# Properties predicted by machine learning for known or invented materials (not simulated directly)

Y2InGe [P2_1/m] was studied in ML-hybrid DFT (HSE06), where its estimated band gap equals 0.00 eV. LaAlTeO6 [P312] was studied in ML-G0W0 with spin-orbit coupling, where its estimated band gap equals 6.44 eV. AgBe2InSe4 [Cm] was studied in ML-evGW0, where its estimated band gap equals 1.81 eV. TlGd2CuS4 [Cmcm] was studied in ML-hybrid DFT (HSE06), where its estimated band gap equals 1.83 eV. C2H6TeSBr4 [P-1] was studied in ML-hybrid DFT (HSE06), where its estimated band gap equals 2.60 eV. Ge5TeIr2S15 [P4/nmm] was studied in ML-DD-RSH-CAM, where its estimated band gap equals 2.07 eV. Er2Si2O7 [C2/m] was studied in ML-hybrid DFT (HSE06) (remark: 4f levels left out), where its estimated band gap equals 6.67 eV. CsInCl3 [P-1] was studied in ML-hybrid DFT (HSE06), where its estimated band gap equals 4.00 eV. Ag2AuBr6 [P-1] was studied in ML-hybrid DFT (HSE06), where its estimated band gap equals 0.58 eV. SrMg3Mn8O16 [Pm] was studied in ML-hybrid DFT (HSE06), where its estimated band gap equals 2.86 eV. Within ML-hybrid DFT (HSE06), Fr2K2Li2YSb3 [P-1] is found to have an estimated band gap of 1.50 eV. La2Ti2SiO9 [P2_1/c] was studied in ML-hybrid DFT (HSE06), where its estimated band gap equals 4.55 eV.